| Compound | Space group | System | Theory | Remark | Transition level above valence band (0/-1) [eV] |
|---|---|---|---|---|---|
| BaSi(PO4)2 | C2/m | Te on O's site | ML-r²SCAN with HSE06 band edges | further charges may be stable | 5.47 |
| Cd1 Cl3 Rb1 | Pnma | chlorine-site sulfur | ML-r²SCAN+rVV10 with HSE06 band edges | further charges may be stable | 1.97 |
| La2 O3 | Ia-3 | oxygen-site sulfur | ML-DD-RSH-CAM | further charges may be stable | 5.52 |
| CH10AlFBr2O6P2 | Cmcm | hydrogen vacancy | ML-hybrid DFT (HSE06) | further charges may be stable | 3.11 |
| Li5AlO4 | Pbca | C on O's site | ML-r²SCAN with HSE06 band edges | further charges may be stable | 4.42 |
| As4 Ca1 Si2 Zn1 | P222_1 | arsenic vacancy | ML-r²SCAN with HSE06 band edges | further charges may be stable | 0.50 |
| Ca1 Mo4 O16 Sb2 | I-42m | molybdenum-site cobalt | ML-r²SCAN with HSE06 band edges | further charges may be stable | 1.12 |
| Ba3 F3 N1 | P2_1/m | nitrogen-site boron | ML-hybrid DFT (HSE06) | further charges may be stable | 2.04 |
| Ca1 N2 Si1 | P1 | nitrogen-site carbon | ML-r²SCAN with HSE06 band edges | further charges may be stable | 1.66 |
| F2 Ni1 | P4_2/mnm | fluorine-site oxygen | ML-hybrid DFT (HSE06) | further charges may be stable | 3.23 |
| C17H19NO3 | P-1 | nitrogen-site selenium | ML-r²SCAN with HSE06 band edges | further charges may be stable | 3.16 |
| Fr1 Rb1 S4 | P2_12_12_1 | sulfur-site nitrogen | ML-hybrid DFT (HSE06) | further charges may be stable | 1.92 |
| As1 Cr1 Mo2 Se8 | P2_1 | antisite selenium on the molybdenum sublattice | ML-hybrid DFT (HSE06) | further charges may be stable | 0.74 |
| Ca1 Ge1 Mn1 | Pnma | germanium-site antimony | ML-hybrid DFT (HSE06) | further charges may be stable | 0.73 |
| Cs2Cd5SnSe8 | P-42m | Sn vacancy | ML-r²SCAN with HSE06 band edges | further charges may be stable | 1.32 |
| Sn13Ge4 | Fd-3m | B on Ge's site | ML-r²SCAN with HSE06 band edges | further charges may be stable | 0.00 |
| zincblende BeO | - | beryllium-site iron | ML-DD-RSH-CAM | further charges may be stable | 8.56 |
| In1 Mn1 O4 | Aea2 | oxygen self-interstitial | ML-r²SCAN with HSE06 band edges | further charges may be stable | 1.87 |
| Cu3 Mo1 N4 | Pmn2_1 | nitrogen self-interstitial | ML-DD-RSH-CAM | further charges may be stable | 1.50 |
| Al2 O7 Si2 | C2/m | oxygen-site phosphorus | ML-r²SCAN with HSE06 band edges | further charges may be stable | 3.95 |
| Mg3 Te4 Zn1 | I-42m | magnesium vacancy | ML-r²SCAN+rVV10 with HSE06 band edges | further charges may be stable | 0.93 |
| Ba2HfO4 | I4/mmm | Nb on Hf's site | ML-r²SCAN with HSE06 band edges | further charges may be stable | 4.46 |
| At3 Ca1 Na1 | R3c | sodium vacancy | ML-hybrid DFT (HSE06) | further charges may be stable | 0.61 |
| Mo1 S1 Se1 | R3m | antisite selenium on the molybdenum sublattice | ML-r²SCAN+rVV10 with HSE06 band edges | further charges may be stable | 0.58 |
| Ba2 O6 Sr1 Te1 | R-3 | strontium-site lithium | ML-hybrid DFT (HSE06) | further charges may be stable | 0.67 |
| AsS2 | P21 | N on S's site | ML-r²SCAN+rVV10 with HSE06 band edges | further charges may be stable | 0.88 |
| Li3 O4 Sb1 | P2/c | oxygen-site carbon | ML-hybrid DFT (HSE06) | further charges may be stable | 3.22 |
| Al8 P1 Sb7 | P6_3/mmc | aluminum-site oxygen | ML-DFT (r2SCAN) | further charges may be stable | 0.35 |
| ZnIn2SiN4 | Pmn21 | In on Si's site | ML-hybrid DFT (HSE06) | further charges may be stable | 0.39 |
| Cs3IO5 | Cmcm | F on O's site | ML-hybrid DFT (HSE06) | further charges may be stable | 2.40 |
| Li2 O2 | P6_3/mmc | interstitial hydrogen atom | ML-r²SCAN with HSE06 band edges | further charges may be stable | 1.48 |
| Ca7CdO8 | Fm-3m | interstitial O | ML-r²SCAN with HSE06 band edges | further charges may be stable | 3.16 |